# Values estimated by a neural network for known or invented materials (not simulated directly)

| formula | space group | case | method | remark | result |
|---|---|---|---|---|---|
| CdTaIrO6 | P-31c, trigonal | - | ML-r²SCAN+U | - | modulus of rigidity (G) 50 GPa |
| glassy Mg0.87Y0.13O0.65N0.28 | - | - | an ML model of a learned potential | - | mass density ρ_m 3.29 g/cm3 |
| RbYS2 | R-3m, rhombohedral | substitutional Mg on the Y site | ML-DD-RSH-CAM | further charges may be stable | (0/-) thermodynamic transition level above the valence band edge 1.05 eV |
| amorphous Si87Y11Al2 oxide | - | - | ML-r²SCAN with HSE06's shift | a learned potential made the glass; this method failed a lab check | estimated E_g (Tauc) 6.79 eV |
| Pm-3m NdCd(110) on Im-3 IrSb3(110) | - | - | ML-r²SCAN+rVV10 with HSE06 band edges | this method failed a lab check; 4f levels left out | n-type SBH 0.74 eV |
| Ag6ZnF8 | R-3, rhombohedral | - | ML-GW (G0W0@r²SCAN) | - | estimated E_gap 2.63 eV |
| AlP/AlAs1−xPx (x = 0.75) heterojunction grown on GaAs(001) | - | - | ML-HSE06+SOC | this method failed a lab check | valence band offset (AlP relative to AlAs0.25P0.75) -0.11 eV |
| CaLa9Y2 | P4/mmm, tetragonal | - | ML-PBEsol | - | modulus of rigidity (G) 16.4 GPa |
| CrPt5 | Cmmm, orthorhombic | (010) surface | ML-r2SCAN | - | work function Φ 5.38 eV |
| bilayer B2S2O9 | - | - | ML-r²SCAN+rVV10 | this method failed a lab check | interlayer separation energy 0.239 J/m² |
| Be3Si3As4P2 | P2_1/c, monoclinic | (001) surface | an ML model of the study of adsorption in HSE06 (starting from r²SCAN's structures) | - | ΔE_S* (HSE06) -0.70 eV |
| Te2S | P63mc | (11-20) surface | ML-RPBE | - | RPBE ΔE_ads(*H) 0.32 eV |